ML-DFT (r2SCAN) gives NbScZn<sub>4</sub> in Pmmn a Debye temperature θ<sub>D</sub> of 418 K.
ML-r²SCAN+rVV10 with HSE06 band edges predicts that the point defect N<sub>As</sub> in As<sub>2</sub>Si in Pbam (in the growth limit that most favours this defect) (remark: further charges may be stable) has a defect formation energy of the 0 charge state for E<sub>F</sub> at the valence band edge of 1.65 eV.